formula	space group	case	functional	remark	result
triclinic Sr2YBiCu2O7	P1	-	ML-r²SCAN	-	electron effective mass 1.23 m_e
amorphous Fe72Hf18B10	-	-	ML-r²SCAN	a learned potential made the glass; the modulus is about 15% above a fully relaxed glass's	Young's modulus 135 GPa
orthorhombic Ca2VO4Cl	Pbcm	-	ML-r²SCAN	-	formation energy -3.08 eV/atom
SrZrO3/BaSnO3 on Ba0.5Ca0.5Zr0.5Hf0.5O3(001)	-	-	an ML model of a dielectric-dependent hybrid+SOC	this method failed a lab check	electron barrier from the first layer into the second -2.85 eV
orthorhombic CaZnH4	Cmcm	-	ML-DD-r²SCANH with spin-orbit coupling	-	predicted band gap 5.05 eV
rhombohedral BaY5Cd4Ni3Pt2	R3m	-	ML-r²SCAN	-	plasma frequency 2.89 eV
cubic Co2CuGe	Fm-3m	(211) slab	ML-r²SCAN	-	surface energy 1.90 J/m2
PrVO4	C2/c	at 300 K	ML-r²SCAN	-	isotopically pure lattice thermal conductivity 4.0 W/(m K)